# Learned estimates of DFT results for possibly hypothetical materials (not calculations)

We ran ML-r2SCAN+rVV10 with HSE06 band edges on a substitutional In impurity at the Mg site (InMg) in ordered Mg$_{0.5}$Zn$_{0.5}$Te (space group P$\bar{4}$m2, tetragonal) (remark: further charges may be stable) and found that its (0/+) thermodynamic transition level below the conduction band edge is 0.43 eV.

We ran ML-HSE06 on a Se-on-Sb antisite (SeSb) in CoSbSe$_{2}$ (space group Pnma, orthorhombic) (remark: further charges may be stable) and found that its (0/+) thermodynamic transition level below the conduction band edge is 0.79 eV.

We ran ML-HSE06 on a substitutional Te impurity at the N site (TeN) in InN (space group F$\bar{4}$3m, cubic) (remark: further charges may be stable) and found that its (0/+) thermodynamic transition level below the conduction band edge is 0.00 eV.

When a substitutional Ho impurity at the Zn site (HoZn) in ZnSiS$_{3}$ (space group P2$_{1}$/c, monoclinic) is calculated with ML-r2SCAN+rVV10 with HSE06 band edges (remark: further charges may be stable; 4f levels left out), the (0/+) thermodynamic transition level below the conduction band edge is 0.99 eV.